Rough figures, taken from calculations and perturbed at random

At the approximate hybrid DFT (HSE06) level, a defect pair of hafnium-site silicon and oxygen-site sulfur (Si_Hf–S_O) in monoclinic hafnium oxide [P2_1/c, #14] (remark: S_O–Si_Hf(+4) has rearranged away from the named sites; a level of S_O–Si_Hf may be missing) shows a binding energy (S_O⁴⁺ + Si_Hf⁰ → (S_O-Si_Hf)⁴⁺, energy released on pairing) of 3.44 eV.